# Approximate values from a learned model for real and hypothetical materials (not first-principles results)

When Mn3VPb6S11 (P42/mnm) is calculated with ML-r²SCAN+rVV10, the energy of formation is -0.8 eV/atom.
When 4H-SiC with an amorphous La0.6Dy0.4O1.5 overlayer is calculated with ML-r²SCAN with hybrid band edges (remark: a learned potential made the glass; this method failed a lab check; 4f levels left out), the electron barrier is -0.1 eV.